Machine-learned estimates follow: all values approximate what the named method would give, and none is a calculation or measurement. Some random noise has been added.

For CoSi2(110) covered first with H at a coverage of 1 ML and then with Bi(0001) (remark: this method has passed no lab check, and failed one on pairs that react), the relaxed work of separation expected from ML-estimated r²SCAN+rVV10 is 0.6 J/m².
Entry for Cu(111) on TeO2(101) with 1.0e15 atoms/cm² of Mn between them (remark: this method failed a lab check: a work of adhesion's change between two substrates): ML-estimated r²SCAN+rVV10 work of separation = 1.65 J/m².
In ML-estimated r²SCAN+rVV10, the work of separation associated with W-ended WC(0001) coated with Zn(0001), with 2.0 atoms/nm² of Al at the boundary (remark: this method has passed no lab check, and failed one on pairs that react) is 2.9 J/m².
The ML-estimated r²SCAN relaxed interfacial work of separation for Bi(0001) in contact with W-ended WC(0001) across an interface containing C at 0.86 monolayer coverage (remark: not checked against measurements) is 1.1 J/m².
If you need the relaxed separation energy per unit area for the Pd(111)/Si2N2O(110) interface after the addition of 11.9 atoms/nm² of S (remark: this method failed its lab check), ML-estimated r²SCAN+rVV10 gives 1.16 J/m².
Estimated separation energy per unit area (after relaxation, impurity kept on the side that minimizes the energy) for Co(0001)/MgGa2O4(001) with 4.3 atoms of H per square nanometre between film and substrate (remark: not checked against measurements) (ML-estimated r²SCAN): 0.7 J/m².
For the relaxed separation work (lower of the values for leaving the impurity on the film or on the substrate) of TiN(001) on NiSi2(110) with 1.2e15 atoms/cm² of B between them (remark: not checked against measurements), ML-estimated r²SCAN yields 1.0 J/m².
At the ML-estimated r²SCAN level, the relaxed separation energy per unit area for the RuAl(110)/bixbyite-type In2O3(110) stack with 2.8e14 Ti atoms per square centimetre between the layers (remark: not checked against measurements) is 2.2 J/m².
Within ML-estimated r²SCAN+rVV10, the work of separation (relaxed separated slabs minus the joined interface, per unit area, with the impurity on its preferred side) for the interface between Rh(001) and LaAlO3(10-10) containing 11.4 atoms/nm² of Si (remark: this method failed a lab check: a work of adhesion's change between two substrates) comes to 1.8 J/m².
Modelling the Zn(0001)/W2C(101) interface after the addition of a sheet density of 1.3e15 O atoms per cm² (remark: this method has passed no lab check, and failed one on pairs that react) with ML-estimated r²SCAN+rVV10, one finds that the relaxed work of separation (impurity left on the energetically preferred surface) is about 0.8 J/m².
Here the relaxed interfacial work of separation for Os(0001) bonded to Nb2O5(111) with a sheet density of 7.9e14 B atoms per cm² in between (remark: this method failed a lab check: a work of adhesion's change between two substrates) is given by ML-estimated r²SCAN+rVV10 as 2.3 J/m².
Our ML-estimated r²SCAN+rVV10 estimate of the work of separation for a film of In(101) on B-ended VB2(0001) with F at a coverage of 0.43 ML at the interface (remark: this method has passed no lab check, and failed one on pairs that react) is 1.8 J/m².
The ML-estimated r²SCAN+rVV10 value of the film-substrate work of separation (including relaxation, with the impurity remaining on the surface where it is more stable) for the interface between Sb(0001) and NiSi(011) containing C at an areal density of 6.0 nm^-2 (remark: this method has passed no lab check, and failed one on pairs that react) is 0.5 J/m².
